Surrogate-model predictions

## TiN(001) on Ta2B(101) (CuAl2 structure)
ML-r2SCAN+rVV10 results
remark: this method has passed no lab check, and failed one on pairs that react
separation work: 3.57 J m-2

## PtS (100) (P42/mmc) on top of RbTmS2 (0001) (R-3m)
ML-r2SCAN+rVV10 results
ideal work of separation (W_sep): 0.78 J m-2

## P6/mmm NdGa2(10-11) on Cmcm DyCl3(010)
ML-r2SCAN+rVV10 results
remark: this method failed a lab check: work of separation
ideal work of separation (W_sep): 0.69 J m-2

## BP (110) (F-43m) on top of Au2O3 (010) (Fdd2)
ML-r2SCAN+rVV10 results
ideal work of separation (W_sep): 3.62 J m-2

## P21/m ZrTe3(10-1) on I4/mmm Hf3Te2(001)
ML-r2SCAN+rVV10 results
ideal work of separation (W_sep): 0.33 J m-2

## Pm-3m NbO(100) on P42/mnm CrO2(100)
ML-r2SCAN+rVV10 results
ideal work of separation (W_sep): 3.54 J m-2

## HfH2 (101) (I4/mmm) on top of Au (100) (Fm-3m)
ML-r2SCAN+rVV10 results
ideal work of separation (W_sep): 2.89 J m-2

## Pnnm InS(010) on R-3m MgAl2Se4(0001)
ML-r2SCAN+rVV10 results
ideal work of separation (W_sep): 0.23 J m-2

## ScS (100) (Fm-3m) on top of Cu3Ge (001) (Pmmn)
ML-r2SCAN+rVV10 results
ideal work of separation (W_sep): 1.39 J m-2

## ZrSi2 (010) (Cmcm) on top of Mo2B (101) (I4/mcm)
ML-r2SCAN+rVV10 results
ideal work of separation (W_sep): 4.76 J m-2

## MgAg (100) (Pm-3m) on top of TiSe (10-10) (P63/mmc)
ML-r2SCAN+rVV10 results
ideal work of separation (W_sep): 1.04 J m-2

## TaC (100) (Fm-3m) on top of TiB2 (10-12) (P6/mmm)
ML-r2SCAN+rVV10 results
ideal work of separation (W_sep): 3.38 J m-2

## MoSi2 (001) (I4/mmm) on top of TaON (100) (P21/c)
ML-r2SCAN+rVV10 results
remark: this method failed a lab check: work of separation
ideal work of separation (W_sep): 1.99 J m-2

## Zr5Si3 (10-10) (P63/mcm) on top of SrHfO3 (001) (Pnma)
ML-r2SCAN+rVV10 results
remark: this method failed a lab check: work of separation
ideal work of separation (W_sep): 2.32 J m-2

## Bi (0001) (R-3m) on top of Co2MnSi (111) (Fm-3m)
ML-r2SCAN+rVV10 results
ideal work of separation (W_sep): 1.96 J m-2

## I4/mmm Hf3Te2(001) on Pnma TiSi(110)
ML-r2SCAN+rVV10 results
ideal work of separation (W_sep): 0.66 J m-2